LiPbBr3 (lithium lead bromide) (No. 185) | ML-r2SCAN+U+rVV10 | maximum phonon frequency: 354 cm⁻¹